Estimated by a model fitted to DFT

monoclinic ZrO2 (space group P21/c), Lu on Zr's site next to interstitial F
functional: ML-estimated HSE06
binding energy (positive if they attract) (Lu_Zr(-1) + F_i(0) → Lu_Zr–F_i(-1)): 0.36 eV

zinc-blende gallium(III) arsenide (space group F4̄3m, cubic), silicon–beryllium complex (Si_As–Beᵢ)
functional: ML-predicted HSE06
binding energy (positive if they attract) (between neutral defects): 1.68 eV

baddeleyite-type hafnium dioxide, hydrogen–sodium complex (Hᵢ–Naᵢ)
functional: estimated HSE06
binding energy (positive if they attract) (Fermi level at the conduction band's bottom): 0.19 eV

3C-gallium(III) phosphide, boron–sulfur complex (B_Ga–S_P)
functional: ML-estimated HSE06
binding energy (positive if they attract) (B_Ga(0) + S_P(+1) → B_Ga–S_P(+1)): -0.07 eV

wurtzite GaN (space group P63mc), Y on Ga's site next to interstitial Mn
functional: ML-estimated HSE06
binding energy (positive if they attract) (Y_Ga(0) + Mn_i(+2) → Y_Ga–Mn_i(+2)): 0.23 eV

diamond cubic elemental silicon, iron–nitrogen complex (Feᵢ–Nᵢ)
functional: ML-estimated HSE06
binding energy (positive if they attract) (Fe_i(+1) + N_i(0) → Fe_i–N_i(+1)): 1.27 eV

β-trisilicon tetranitride (space group P6₃/m, hexagonal), sulfur–carbon complex (S_N–Cᵢ)
functional: ML-estimated HSE06
binding energy (positive if they attract) (S_N(+1) + C_i(+2) → S_N–C_i(+3)): -1.34 eV

ZrSiO4 (space group I41/amd), In on Zr's site next to interstitial H
functional: ML-HSE06
binding energy (positive if they attract) (In_Zr(-1) + H_i(-1) → In_Zr–H_i(-2)): -0.29 eV

argutite (germanium oxide), yttrium–hydrogen complex (Y_Ge–Hᵢ)
functional: ML-HSE06
binding energy (positive if they attract) (Y_Ge(0) + H_i(+1) → Y_Ge–H_i(+1)): 0.52 eV

3C-carborundum (space group F4̄3m, cubic), carbon–indium complex (C_Si–In_Si)
functional: ML-estimated HSE06
binding energy (positive if they attract) (C_Si(0) + In_Si(-1) → C_Si–In_Si(-1)): 0.2 eV

2H-molybdenum(IV) sulfide, gallium–selenium complex (Ga_S–Se_S)
functional: ML-HSE06
binding energy (positive if they attract) (Ga_S(-1) + Se_S(0) → Ga_S–Se_S(-1)): 0.03 eV

2H-tungsten(IV) selenide, fluorine–lutetium complex (F_Se–Lu_W)
functional: ML-predicted HSE06
binding energy (positive if they attract) (between neutral defects): 2.25 eV

InGaZnO4 (space group P2/m), Sb on In's site next to Y on Zn's site, an ordered alloy
functional: surrogate HSE06
binding energy (positive if they attract) (Sb_In(+2) + Y_Zn(+1) → Sb_In–Y_Zn(+3)): -0.5 eV

cubic yttrium(III) oxide (space group Ia3̄, cubic), silicon–zinc complex (Si_Y–Zn_Y)
functional: ML-predicted HSE06
binding energy (positive if they attract) (between neutral defects): 4.7 eV

germanium-I, silver–aluminum complex (Ag_Ge–Al_Ge)
functional: estimated HSE06
binding energy (positive if they attract) (Fermi level at the conduction band's bottom): -0.03 eV

beta-Ga2O3 (space group C2/m), N on O's site next to Sc on Ga's site
functional: ML-HSE06
binding energy (positive if they attract) (N_O(-1) + Sc_Ga(0) → N_O–Sc_Ga(-1)): -0.29 eV